Task: estimate the ML-HSE06 result for the lithium vacancy (V<sub>Li</sub>) in lithium triniobate (Cmcm, no. 63) (remark: further charges may be stable).
Answer: ε(0/1-) − E<sub>v</sub> 0.8 eV

Q: What does ML-HSE06 give for a zinc atom occupying an yttrium lattice site (Zn<sub>Y</sub>) in Y<sub>3</sub>CuGeSe<sub>7</sub> (P6<sub>3</sub>, no. 173) (remark: further charges may be stable)?
A: The ε(0/1-) − E<sub>v</sub> is 0.3 eV.

Task: estimate the ML-DD-RSH-CAM result for an oxygen atom occupying a selenium lattice site (O<sub>Se</sub>) in Cu<sub>2</sub>CdGeSe<sub>2</sub>S<sub>2</sub> (Fmm2, no. 42) (remark: further charges may be stable).
Answer: ε(0/1-) − E<sub>v</sub> 2.0 eV

Q: What does ML-DD-RSH-CAM give for an antimony atom occupying a germanium lattice site (Sb<sub>Ge</sub>) in Ge<sub>5</sub>Si<sub>11</sub> (P1, no. 1) (remark: further charges may be stable)?
A: The ε(0/1-) − E<sub>v</sub> is 1.3 eV.

Task: estimate the ML-DD-RSH-CAM result for an iron atom occupying a strontium lattice site (Fe<sub>Sr</sub>) in SrZn<sub>2</sub>(AsO<sub>4</sub>)<sub>2</sub> (P2<sub>1</sub>/c, no. 14) (remark: further charges may be stable).
Answer: ε(0/1-) − E<sub>v</sub> 6.4 eV

Task: estimate the ML-DD-RSH-CAM result for a beryllium atom occupying a boron lattice site (Be<sub>B</sub>) in BiB<sub>2</sub>O<sub>4</sub>F (P3<sub>2</sub>, no. 145) (remark: further charges may be stable).
Answer: ε(0/1-) − E<sub>v</sub> 1.8 eV

Task: estimate the ML-HSE06 result for a magnesium atom occupying a gallium lattice site (Mg<sub>Ga</sub>) in LuGG (Ia-3d, no. 230) (remark: further charges may be stable).
Answer: ε(0/1-) − E<sub>v</sub> 0.6 eV

Task: estimate the ML-r2SCAN with HSE06 band edges result for a lithium atom occupying a zinc lattice site (Li<sub>Zn</sub>) in RbZn<sub>2</sub>(BO<sub>3</sub>)Cl<sub>2</sub> (R32, no. 155) (remark: further charges may be stable).
Answer: ε(0/1-) − E<sub>v</sub> 1.8 eV